A fitted model's guesses

compound  theory  remark  Schottky barrier height for electrons [eV]
MgIr2 on 6H-SiC(0001)  ML-r2SCAN with HSE06 band edges  this method failed a lab check  1.1
PtTe2 on AlP(001)  ML-r2SCAN with HSE06 band edges  this method failed a lab check  0.8
film of ZrGe2 on diamond(001)  ML-r2SCAN with HSE06 band edges  this method failed a lab check  4.0
film of V3Sb on Ga2AsSb(110)  ML-r2SCAN with HSE06 band edges  this method failed a lab check  0.2
Ni2In3 on O-terminated diamond(111)  ML-r2SCAN with HSE06 band edges  this method failed a lab check  4.2
film of ZrNi on 3C-SiC(110)  ML-r2SCAN with HSE06 band edges  this method failed a lab check  0.6
film of SrVO3 on ZnO(000-1)  ML-r2SCAN with HSE06 band edges  this method failed a lab check  0.8
HfN on Ga2AsSb(001)  ML-r2SCAN with HSE06 band edges  this method failed a lab check  0.2
film of Ti2Ga on GaN(000-1)  ML-r2SCAN with HSE06 band edges  this method failed a lab check  0.6
NbN on 3C-SiC(001)  ML-r2SCAN with HSE06 band edges  this method failed a lab check  0.4
YPd3 on Ge(111)  ML-r2SCAN with HSE06 band edges  this method failed a lab check  0.6
film of La2Sb on Ge(110)  ML-r2SCAN with HSE06 band edges  this method failed a lab check  0.6
film of Ti2Pd on GaAs(110)  ML-r2SCAN with HSE06 band edges  this method failed a lab check  0.4
film of NbRh3 on Ge(110)  ML-r2SCAN with HSE06 band edges  this method failed a lab check  0.6
film of LuSi on diamond(111)  ML-r2SCAN with HSE06 band edges  this method failed a lab check  4.2
film of VP4 on β-Ga2O3(100)  ML-r2SCAN with HSE06 band edges  this method failed a lab check  0.9
Ti2AlN on Ge(001)  ML-r2SCAN with HSE06 band edges  this method failed a lab check  0.5
HfOs on β-Ga2O3(-201)  ML-r2SCAN with HSE06 band edges  this method failed a lab check  -0.2
film of Ti2Ga on Si(001)  ML-r2SCAN with HSE06 band edges  this method failed a lab check  0.3
film of Zr2Rh on β-Ga2O3(-201)  ML-r2SCAN with HSE06 band edges  this method failed a lab check  -0.2
film of Cu2Sb on GaSb(001)  ML-r2SCAN with HSE06 band edges  this method failed a lab check  0.4
Tl on 4H-SiC(0001)  ML-r2SCAN with HSE06 band edges  this method failed a lab check  1.1
film of Hf2Ga on diamond(110)  ML-r2SCAN with HSE06 band edges  this method failed a lab check  4.3
film of TaMoN on AlP(110)  ML-r2SCAN with HSE06 band edges  this method failed a lab check  0.7
film of ReB2 on ZnS(110)  ML-r2SCAN with HSE06 band edges  this method failed a lab check  1.2
film of VIr on β-Ga2O3(100)  ML-r2SCAN with HSE06 band edges  this method failed a lab check  0.4
ScNi2 on SiGe(001)  ML-r2SCAN with HSE06 band edges  this method failed a lab check  0.4
NbIr on Si(110), with segregated Ca  ML-r2SCAN with HSE06 band edges  this method failed a lab check  0.5
Sr5Ge3 on InGaAs2(001)  ML-r2SCAN with HSE06 band edges  this method failed a lab check  -0.2
film of C49-TiSi2 on ZnO(000-1)  ML-r2SCAN with HSE06 band edges  this method failed a lab check  0.3
film of Ta2Co on AlN(10-10)  ML-r2SCAN with HSE06 band edges  this method failed a lab check  2.6
film of VNi2Ga on AlGaN2(0001)  ML-r2SCAN with HSE06 band edges  this method failed a lab check  1.5